Output of a DFT surrogate for known or invented materials (not simulated directly).

With ML-r2SCAN+rVV10, we obtain for LiMo2AsS3 (Pbcn, No. 60) (at 300 K) a phonon thermal diffusivity Dph of 7 mm²/s.
With ML-r2SCAN+rVV10, we obtain for FeSnON (P1, No. 1) (at 300 K) a phonon thermal diffusivity Dph of 2.0 mm²/s.
Calculations on BeLa2Se4 (Fd-3m) (at 300 K) with ML-r2SCAN+rVV10 yield a phonon thermal diffusivity Dph of 1.3 mm²/s.
With ML-r2SCAN+U, we obtain for Ba4HfFe3Te24Pb4 (P312, No. 149) (at 300 K) a phonon thermal diffusivity Dph of 0.34 mm²/s.
Calculations on PrRhS3 (R-3) (at 300 K) with ML-r²SCAN yield a phonon thermal diffusivity Dph of 2.0 mm²/s.
With ML-r²SCAN, we obtain for PbB4O7 (Pmn21, No. 31) (at 300 K) a phonon thermal diffusivity Dph of 3.6 mm²/s.
Calculations on CeHf7O16 (P1, No. 1) (at 300 K) with ML-r²SCAN yield a phonon thermal diffusivity Dph of 2.1 mm²/s.
With ML-r²SCAN, we obtain for CdAlPS (R3m) (at 300 K) a phonon thermal diffusivity Dph of 12 mm²/s.
Calculations on Sc2Ag5SbAs4O18 (C2, No. 5) (at 300 K) with ML-r²SCAN yield a phonon thermal diffusivity Dph of 0.4 mm²/s.
Calculations on MgMnIrO6 (P-31c, No. 163) (at 300 K) with ML-r2SCAN+U yield a phonon thermal diffusivity Dph of 4 mm²/s.
Calculations on RhBr3 (C2/m) (at 300 K) with ML-r2SCAN+rVV10 yield a phonon thermal diffusivity Dph of 3.8 mm²/s.
Calculations on ZnY2Se4 (I-4, No. 82) (at 300 K) with ML-r²SCAN yield a phonon thermal diffusivity Dph of 1.0 mm²/s.
With ML-r²SCAN, we obtain for NaRaTiNbO6 (F-43m, No. 216) (at 300 K) a phonon thermal diffusivity Dph of 1.4 mm²/s.
Calculations on Ca5TeO6 (C2/m, No. 12) (at 300 K) with ML-r2SCAN+U yield a phonon thermal diffusivity Dph of 2.3 mm²/s.
Calculations on BaAsS3 (I41/amd) (at 300 K) with ML-r2SCAN+rVV10 yield a phonon thermal diffusivity Dph of 0.9 mm²/s.
Calculations on Y3AgGeSe7 (P63, No. 173) (at 300 K) with ML-r2SCAN+rVV10 yield a phonon thermal diffusivity Dph of 0.6 mm²/s.
With ML-r2SCAN+U, we obtain for SiSO4 (Cmcm) (at 300 K) a phonon thermal diffusivity Dph of 6 mm²/s.
Calculations on Mg2HgCdS4 (Pmm2, No. 25) (at 300 K) with ML-r²SCAN yield a phonon thermal diffusivity Dph of 2.1 mm²/s.
With ML-r2SCAN+rVV10, we obtain for HfSe2S6 (R3, No. 146) (at 300 K) a phonon thermal diffusivity Dph of 1.6 mm²/s.
With ML-r2SCAN+U, we obtain for CoPtAsO6 (P63mc, No. 186) (at 300 K) a phonon thermal diffusivity Dph of 6 mm²/s.
Calculations on SrC2O2N2 (R-3c, No. 167) (at 300 K) with ML-r²SCAN yield a phonon thermal diffusivity Dph of 0.7 mm²/s.
With ML-r²SCAN, we obtain for ZnCo2Te4 (Fd-3m, No. 227) (at 300 K) a phonon thermal diffusivity Dph of 6 mm²/s.
With ML-r²SCAN, we obtain for Cd3MnTe4 (P21/m) (at 300 K) a phonon thermal diffusivity Dph of 2.3 mm²/s.
Calculations on ThN2I2 (C2/m, No. 12) (at 300 K) with ML-r2SCAN+rVV10 yield a phonon thermal diffusivity Dph of 2.0 mm²/s.